Rough figures, taken from calculations and perturbed at random

formula; case; method; Eb for Fermi level at the conduction band minimum (> 0 is attractive) [eV]
diamond-cubic Ge; Sn–N complex (Sn_{Ge}–N_{Ge}); approximate HSE06; 0.01